ScAgRb$_{2}$Br$_{6}$ (Fm$\bar{3}$m) / ML-r²SCAN+rVV10 / m$_{h}$*: 0.98 m_0
ScCa$_{6}$Na$_{6}$K$_{3}$Cl$_{24}$ (P2$_{1}$) / ML-r²SCAN+rVV10 / m$_{h}$*: 15.8 m_0